| Formula | Functional | Remark | Result |
|---|---|---|---|
| amorphous Si63Mg25Ti12 oxynitride with 31% N | ML-r2SCAN | a learned potential made the glass | predicted band gap E_g including band-tail states 2.18 eV |
| amorphous Si44Al34Y22 oxide | ML-HSE06 | a learned potential made the glass | predicted band gap E_g including band-tail states 5.69 eV |
| SiLaYOxNy glass (Si:La:Y = 78:18:4, O:N = 69:31) | ML-HSE06 | a learned potential made the glass | predicted band gap E_g including band-tail states 4.51 eV |
| amorphous Si78Ti14La8 oxide | ML-r2SCAN | a learned potential made the glass | predicted band gap E_g including band-tail states 3.55 eV |
| amorphous Sb89Sr11 oxynitride with 26% N | ML-HSE06 | a learned potential made the glass | predicted band gap E_g including band-tail states 2.75 eV |
| amorphous Ge27Sb16Te57 | ML-r2SCAN+D3 | a learned potential made the glass | predicted band gap excluding tail states 0.95 eV |
| Ge₄₈Sb₁₄Se₃₈ glass | ML-HSE06 | a learned potential made the glass | predicted band gap excluding tail states 1.50 eV |
| Ge₃₆Se₂₇Si₁₆Te₂₁ glass | ML-HSE06 | a learned potential made the glass | predicted band gap excluding tail states 1.64 eV |
| Si₀.₇₂La₀.₂₈O₁.₈₆ glass | ML-r2SCAN | a learned potential made the glass | predicted band gap E_g including band-tail states 4.53 eV |
| Ga₈Se₆Si₁₈Te₆₈ glass | ML-HSE06 | a learned potential made the glass | predicted band gap excluding tail states 1.53 eV |
| Si₀.₈Ti₀.₁₂Al₀.₀₈O₁.₉₆ glass | ML-HSE06 | a learned potential made the glass | predicted band gap E_g including band-tail states 4.88 eV |
| amorphous Si63Ta37 oxide | ML-HSE06 | a learned potential made the glass | predicted band gap E_g including band-tail states 5.23 eV |
| amorphous Ga54As46 oxide | ML-HSE06 | a learned potential made the glass | predicted band gap E_g including band-tail states 4.33 eV |
| Si₀.₇₄Ti₀.₂₆O₂ glass | ML-r2SCAN | a learned potential made the glass | predicted band gap E_g including band-tail states 3.62 eV |
| amorphous Si52Y41Al7 oxynitride with 21% N | ML-r2SCAN | a learned potential made the glass | predicted band gap E_g including band-tail states 3.74 eV |
| Al₀.₇₃Ta₀.₂₇O₁.₇₇ glass | ML-HSE06 | a learned potential made the glass | predicted band gap E_g including band-tail states 5.06 eV |
| AlTiOxNy glass (Al:Ti = 59:41, O:N = 81:19) | ML-r2SCAN | a learned potential made the glass | predicted band gap E_g including band-tail states 2.37 eV |
| amorphous Si70La16Sr14 oxide | ML-r2SCAN | a learned potential made the glass | predicted band gap E_g including band-tail states 4.46 eV |
| non-crystalline Si–Ti–Mg–O (30.7 at.% Si, 1.7 at.% Ti, 1.4 at.% Mg and 66.2 at.% O) | ML-HSE06 | a learned potential made the glass | predicted band gap E_g including band-tail states 5.00 eV |
| Ge₂₃Se₂₈Si₃₄Te₁₅ glass | ML-r2SCAN+D3 | a learned potential made the glass | predicted band gap excluding tail states 1.39 eV |
| SiLaMgOxNy glass (Si:La:Mg = 37:33:30, O:N = 94:6) | ML-r2SCAN | a learned potential made the glass | predicted band gap E_g including band-tail states 3.76 eV |
| SiAlSrOxNy glass (Si:Al:Sr = 57:26:17, O:N = 83:17) | ML-HSE06 | a learned potential made the glass | predicted band gap E_g including band-tail states 4.62 eV |
| amorphous Si64Al36 oxynitride with 23% N | ML-r2SCAN | a learned potential made the glass | predicted band gap E_g including band-tail states 3.80 eV |
| As₂₃Ge₁₇Se₄₈Te₁₂ glass | ML-HSE06 | a learned potential made the glass | predicted band gap excluding tail states 1.99 eV |
| SiLaAlOxNy glass (Si:La:Al = 48:34:18, O:N = 65:35) | ML-HSE06 | a learned potential made the glass | predicted band gap E_g including band-tail states 4.16 eV |
| amorphous Sb16As8Se76 | ML-r2SCAN+D3 | a learned potential made the glass | predicted band gap excluding tail states 1.20 eV |
| Ge₁₇Se₆Te₇₇ glass | ML-r2SCAN+D3 | a learned potential made the glass | predicted band gap excluding tail states 0.97 eV |
| Ge₀.₅₅Al₀.₃₂La₀.₁₃O₁.₇₇₅ glass | ML-r2SCAN | a learned potential made the glass | predicted band gap E_g including band-tail states 3.75 eV |
| amorphous As68Al25Y7 oxide | ML-HSE06 | a learned potential made the glass | predicted band gap E_g including band-tail states 4.71 eV |
| amorphous Ge9Ga10S50Si31 | ML-r2SCAN+D3 | a learned potential made the glass | predicted band gap excluding tail states 2.09 eV |
| Si₀.₅₇La₀.₃₆Al₀.₀₇O₁.₇₈₅ glass | ML-HSE06 | a learned potential made the glass | predicted band gap E_g including band-tail states 5.78 eV |
| Ge₁₁S₅₂Sb₂₃Te₁₄ glass | ML-HSE06 | a learned potential made the glass | predicted band gap excluding tail states 2.16 eV |